Estimated by a model fitted to DFT

We ran estimated HSE06 on Ga substituting for C beside Ag on the Si site in 4H-SiC and found that its binding energy for all-neutral constituents is 1.9 eV.

When Ge on Si's site next to interstitial Cr in α-quartz SiO2 is calculated with estimated HSE06, the complex binding energy for total charge +2 is 0.11 eV.

When substitutional F on the O site paired with the Cu interstitial at nearest-neighbour distance in polar orthorhombic HfO2 (space group Pca21) is calculated with ML-estimated HSE06, the energy released by the reaction F_O(+1) + Cu_i(-1) → F_O–Cu_i(0) is 0.54 eV.

When Be on Zr's site next to interstitial vanadium (V, which isn't a vacancy) in monoclinic ZrO2 (space group P21/c) is calculated with ML-predicted HSE06, the binding energy (positive if they attract) (Be_Zr(-2) + vanadium_i(0) → Be_Zr–vanadium_i(-2)) is 1.06 eV.